{"formula": "Gd3Si5 on β-Ga2O3(100)", "xc": "ML-DFT (r2SCAN)", "areal energy density of the interface [J m-2]": -2.90}
{"formula": "YPt3 on ZnS(001)", "xc": "ML-DFT (r2SCAN)", "areal energy density of the interface [J m-2]": 0.20}
{"formula": "GaN(000-1)–ZrCo2 interface", "xc": "ML-DFT (r2SCAN)", "areal energy density of the interface [J m-2]": 0.36}
{"formula": "GaAs(100)–TaC interface", "xc": "ML-DFT (r2SCAN)", "areal energy density of the interface [J m-2]": 1.28}
{"formula": "3C-SiC(100)–K interface", "xc": "ML-DFT (r2SCAN)", "areal energy density of the interface [J m-2]": 1.87}
{"formula": "Ga on InAlP2(110)", "xc": "ML-DFT (r2SCAN)", "areal energy density of the interface [J m-2]": 0.48}
{"formula": "Ge(100)–VSb2 interface", "xc": "ML-DFT (r2SCAN)", "areal energy density of the interface [J m-2]": 0.81}
{"formula": "Ta3B4 on 6H-SiC(0001)", "xc": "ML-DFT (r2SCAN)", "areal energy density of the interface [J m-2]": 2.17}
{"formula": "ZnTe(110)–V3Rh interface", "xc": "ML-DFT (r2SCAN)", "areal energy density of the interface [J m-2]": 1.34}
{"formula": "CoGa on CdSe(000-1)", "xc": "ML-DFT (r2SCAN)", "areal energy density of the interface [J m-2]": 0.71}
{"formula": "CdTe(110)–Ta2Si interface", "xc": "ML-DFT (r2SCAN)", "areal energy density of the interface [J m-2]": 1.50}
{"formula": "ZnSe(001)–VPd2 interface", "xc": "ML-DFT (r2SCAN)", "areal energy density of the interface [J m-2]": 0.83}
{"formula": "AlAs(001)–NiSb interface", "xc": "ML-DFT (r2SCAN)", "areal energy density of the interface [J m-2]": 1.02}
{"formula": "InP(110)–ScNiGa2 interface", "xc": "ML-DFT (r2SCAN)", "areal energy density of the interface [J m-2]": 0.32}
{"formula": "TiGa3 on In2AsP(001)", "xc": "ML-DFT (r2SCAN)", "areal energy density of the interface [J m-2]": 0.85}
{"formula": "AlN(000-1)–ScRh interface", "xc": "ML-DFT (r2SCAN)", "areal energy density of the interface [J m-2]": 2.13}
{"formula": "Ni2Si on ZnO(10-10)", "xc": "ML-DFT (r2SCAN)", "areal energy density of the interface [J m-2]": 1.23}
{"formula": "4H-SiC(000-1)–ZrVSi interface", "xc": "ML-DFT (r2SCAN)", "areal energy density of the interface [J m-2]": 1.78}
{"formula": "Nb3Pb on N-terminated diamond(110)", "xc": "ML-DFT (r2SCAN)", "areal energy density of the interface [J m-2]": 4.64}
{"formula": "Si(110)–RhGa interface", "xc": "ML-DFT (r2SCAN)", "areal energy density of the interface [J m-2]": 0.25}
{"formula": "Ga2AsSb(001)–NbPtSi interface", "xc": "ML-DFT (r2SCAN)", "areal energy density of the interface [J m-2]": 1.13}
{"formula": "BeTe(110)–CuAl interface", "xc": "ML-DFT (r2SCAN)", "areal energy density of the interface [J m-2]": 1.11}
{"formula": "diamond(111)–Ti5Ge3 interface", "xc": "ML-DFT (r2SCAN)", "areal energy density of the interface [J m-2]": 2.99}
{"formula": "La2Sn5 on BAs(001)", "xc": "ML-DFT (r2SCAN)", "areal energy density of the interface [J m-2]": -0.03}
{"formula": "V2Ga5 on GaP(110)", "xc": "ML-DFT (r2SCAN)", "areal energy density of the interface [J m-2]": 1.12}
{"formula": "Si(111)–ZrRu2 interface, with segregated S", "xc": "ML-DFT (r2SCAN)", "areal energy density of the interface [J m-2]": -0.57}
{"formula": "3C-SiC(100)–Gd3Si5 interface", "xc": "ML-DFT (r2SCAN)", "areal energy density of the interface [J m-2]": 1.88}
{"formula": "CdSe(10-10)–ScAu interface", "xc": "ML-DFT (r2SCAN)", "areal energy density of the interface [J m-2]": -0.74}
{"formula": "ZnTe(001)–TiPt8 interface", "xc": "ML-DFT (r2SCAN)", "areal energy density of the interface [J m-2]": 0.71}
{"formula": "GaAs(100)–MoNi3 interface", "xc": "ML-DFT (r2SCAN)", "areal energy density of the interface [J m-2]": 0.97}
{"formula": "AlN(0001)–Pt2Sn3 interface", "xc": "ML-DFT (r2SCAN)", "areal energy density of the interface [J m-2]": 1.93}
{"formula": "InAlP2(001)–TaIr interface", "xc": "ML-DFT (r2SCAN)", "areal energy density of the interface [J m-2]": 0.89}